| Crystal | Method | Electron barrier [eV] |
|---|---|---|
| nickel monoaluminide (110)/lanthanum oxide (0001) (A-type sesquioxide type) interface | ML-r2SCAN+rVV10 with HSE06 band edges | 2.0 |